Approximate values from a learned model.

amorphous SiO2/HfO2 with a mixed-oxide dipole layer (50% Rb, 50% V) | ML-r²SCAN (remark: a learned potential made the glass; this method failed a lab check; the HfO2 is largely crystalline) | threshold shift: -1.223 V
amorphous SiO2/HfO2 with a mixed-oxide dipole layer (50% Ba, 50% Ti) | ML-r²SCAN (remark: a learned potential made the glass; this method failed a lab check; the HfO2 is largely crystalline) | threshold shift: -0.776 V
amorphous SiO2/HfO2 with a dipole layer of Ag oxide | ML-r²SCAN (remark: a learned potential made the glass; this method failed a lab check; the HfO2 is largely crystalline) | threshold shift: -0.945 V
amorphous SiO2/HfO2 with a mixed-oxide dipole layer (75% Sc, 25% Li) | ML-r²SCAN (remark: a learned potential made the glass; this method failed a lab check; the HfO2 is largely crystalline) | threshold shift: -0.406 V
a-SiO2/a-HfO2 (Zr oxide layer, 3.6×10¹⁴ cations cm⁻²) | ML-r²SCAN (remark: a learned potential made the glass; this method failed a lab check; the HfO2 is largely crystalline) | threshold shift: -0.091 V
amorphous SiO2/HfO2 with a mixed-oxide dipole layer (75% Tb, 25% Zr) | ML-r²SCAN (remark: a learned potential made the glass; this method failed a lab check; the HfO2 is largely crystalline) | threshold shift: -0.332 V
a-SiO2/a-HfO2 (Cu oxide layer, 3.6×10¹⁴ cations cm⁻²) | ML-r²SCAN (remark: a learned potential made the glass; this method failed a lab check; the HfO2 is largely crystalline) | threshold shift: -0.500 V
amorphous SiO2/HfO2 with a mixed-oxide dipole layer (75% W, 25% Th) | ML-r²SCAN (remark: a learned potential made the glass; this method failed a lab check; the HfO2 is largely crystalline) | threshold shift: -0.235 V
amorphous SiO2/HfO2 with a mixed-oxide dipole layer (75% Rb, 25% P) | ML-r²SCAN (remark: a learned potential made the glass; this method failed a lab check; the HfO2 is largely crystalline) | threshold shift: -1.677 V
amorphous SiO2/HfO2 with an oxide layer of 75% Al and 25% Lu | ML-r²SCAN (remark: a learned potential made the glass; this method failed a lab check; the HfO2 is largely crystalline) | threshold shift: 0.025 V
amorphous SiO2/HfO2 with a mixed-oxide dipole layer (75% La, 25% C) | ML-r²SCAN (remark: a learned potential made the glass; this method failed a lab check; the HfO2 is largely crystalline) | threshold shift: -0.615 V
amorphous SiO2/HfO2 with a mixed-oxide dipole layer (75% La, 25% Te) | ML-r²SCAN (remark: a learned potential made the glass; this method failed a lab check; the HfO2 is largely crystalline) | threshold shift: -0.617 V
amorphous SiO2/HfO2 with an oxide layer of 75% Ce and 25% Ti | ML-r²SCAN (remark: a learned potential made the glass; this method failed a lab check; the HfO2 is largely crystalline) | threshold shift: -0.449 V
amorphous SiO2/HfO2 with a mixed-oxide dipole layer (50% Be, 50% Nb) | ML-r²SCAN (remark: a learned potential made the glass; this method failed a lab check; the HfO2 is largely crystalline) | threshold shift: -0.029 V
amorphous SiO2/HfO2 stack with an oxide layer whose cations are 50% aluminum and 50% holmium at a combined areal density of 10.9×10¹⁴ cm⁻² | ML-r²SCAN (remark: a learned potential made the glass; this method failed a lab check; the HfO2 is largely crystalline) | threshold shift: -0.152 V
amorphous SiO2/HfO2 with an oxide layer of 75% Ca and 25% Ga | ML-r²SCAN (remark: a learned potential made the glass; this method failed a lab check; the HfO2 is largely crystalline) | threshold shift: -0.661 V